README: all listed values are machine-learned estimates of what the stated method would give and should not be cited as calculations or measurements. Some random noise has been added.

We consider the NbGe2/SiGe(110) interface with carbon at a site normally held by Si (remark: an idealized interface), for which the ML-DFT-r2SCAN segregation energy (negative when the best interface site is more stable than a site inside the semiconductor) is -0.8 eV.
In the case of the Au_i defect at the interface of V3Ir on Si(001) (remark: an idealized interface), the energy of segregation (dopant at the optimal interface site minus dopant in the semiconductor) from ML-DFT-r2SCAN is -2.65 eV.
[ML-DFT-r2SCAN] The segregation energy (final minus initial energy as the dopant leaves the semiconductor interior for the best interface site) for interstitial molybdenum at the Ge(001) face beneath a layer of Eu (remark: an idealized interface) is -3.9 eV.
The value we adopt for the ML-DFT-r2SCAN segregation energy per dopant atom of one magnesium atom in place of a host Si atom at the plane of contact between Li and Si(001) (remark: an idealized interface) is about -2.86 eV.
The ML-DFT-r2SCAN prediction for the segregation energy per dopant atom of germanium occupying one Si site at the boundary between Si(111) and a film of Pt2Sn3 (remark: an idealized interface) is 0.2 eV.
The segregation energy (energy change on moving the dopant from inside the semiconductor to its most stable interface site) obtained with ML-DFT-r2SCAN for aluminum on the Si sublattice at the interface of Al2Hf2O7 on Si(001) (remark: an idealized interface; a learned potential made the glass) is -1.42 eV.
In the case of an interstitial lithium atom at the boundary between Si(111) and a film of Er (remark: an idealized interface), the bulk-to-interface transfer energy (dopant energy at the best interface site minus that in the semiconductor) from ML-DFT-r2SCAN is about 0.1 eV.
Turning to scandium at an interstitial site at the buried interface of Y5Ge3-covered Ge(111) (remark: an idealized interface), the ML-DFT-r2SCAN interfacial dopant segregation energy amounts to -2.8 eV.
Entry for the fluorine interstitial at the interface of Mn5Ge3 on SiGe(110) (remark: an idealized interface): ML-DFT-r2SCAN interfacial segregation energy (energy at the preferred interface site, taking the semiconductor interior as zero) = -1.8 eV.
The value we adopt for the ML-DFT-r2SCAN best-site segregation energy of an extra molybdenum atom between lattice sites located at the Si(111)/Er5Si3 boundary (remark: an idealized interface) is about -1.43 eV.
System: the Ta0.7Ga0.3O2.2/Si(001) interface with the sodium interstitial (remark: an idealized interface; a learned potential made the glass); functional: ML-DFT-r2SCAN; bulk-to-interface segregation energy: about -3.0 eV.
If ML-DFT-r2SCAN is used for an interstitial hafnium atom at the SiGe(001) face beneath a layer of Ru (remark: an idealized interface), the resulting segregation energy is -4.05 eV.
